{"compound": "PaLiCl6", "space_group": "#29", "method": "ML-DFT-HSE06", "predicted band gap [eV]": 3.96}
{"compound": "Mo2HoSbO9", "space_group": "#15", "method": "ML-DFT-HSE06", "remark": "4f levels left out", "predicted band gap [eV]": 4.23}
{"compound": "CsAg2Cl3", "space_group": "Immm", "method": "ML-DFT-HSE06", "predicted band gap [eV]": 3.05}
{"compound": "BeDyCsTe3", "space_group": "#63", "method": "ML-DFT-HSE06", "remark": "4f levels left out", "predicted band gap [eV]": 2.01}
{"compound": "AlCuGeTe4", "space_group": "#82", "method": "ML-DFT-HSE06", "predicted band gap [eV]": 0.79}
{"compound": "SnAuCsS3", "space_group": "#12", "method": "ML-DFT-HSE06", "predicted band gap [eV]": 2.53}
{"compound": "CaSn2S3", "space_group": "P-1", "method": "ML-DFT-HSE06", "predicted band gap [eV]": 1.23}
{"compound": "In2SrS4", "space_group": "#14", "method": "ML-DFT-HSE06", "predicted band gap [eV]": 2.77}
{"compound": "HgY2Te2", "space_group": "#129", "method": "ML-DFT-HSE06", "predicted band gap [eV]": 0.00}
{"compound": "Bi3In4Cl2O7F5", "space_group": "#155", "method": "ML-DFT-HSE06", "predicted band gap [eV]": 4.02}
{"compound": "Nb2Tl4S11", "space_group": "#63", "method": "ML-DD-r²SCANH with spin-orbit coupling", "predicted band gap [eV]": 1.86}
{"compound": "ScZn2PN4", "space_group": "#82", "method": "ML-DFT-HSE06", "predicted band gap [eV]": 4.08}
{"compound": "LiSr2SbO6", "space_group": "#14", "method": "ML-DFT-HSE06", "predicted band gap [eV]": 3.19}
{"compound": "LiSbN2", "space_group": "#122", "method": "ML-DFT-HSE06", "predicted band gap [eV]": 2.63}
{"compound": "Cs4Cd2GeSiTe8", "space_group": "P-42m", "method": "ML-DFT-HSE06", "predicted band gap [eV]": 1.31}
{"compound": "AgCu2Rh", "space_group": "#123", "method": "ML-DFT-HSE06", "predicted band gap [eV]": 0.00}